A fitted model's guesses for possibly hypothetical materials (not simulated directly).

| formula | symmetry | case | functional | surface formation energy [J m-2] |
|---|---|---|---|---|
| CaPaBi2 | R-3m | (0001) surface | ML-r2SCAN | 0.74 |
| DyCuW2O8 | Pmma | (101) surface | ML-r2SCAN | 0.60 |